Surrogate-model predictions

P63/mcm Zr5Al3C(10-10) on P213 ZrOS(110) | estimated r2SCAN+rVV10 (remark: this method failed a lab check: work of separation) | W_sep 2.12 J/m^2
antiperovskite Ti3InN(100) on hexagonal CrSi2(10-10) | estimated r2SCAN+rVV10 (remark: this method failed a lab check: work of separation) | W_sep 3.94 J/m^2
cubic LaZn(110) on trigonal TiTe2(0001) | estimated r2SCAN+rVV10 | W_sep 1.42 J/m^2
cubic C(111) on cubic PbSe(110) | estimated r2SCAN+rVV10 | W_sep 1.57 J/m^2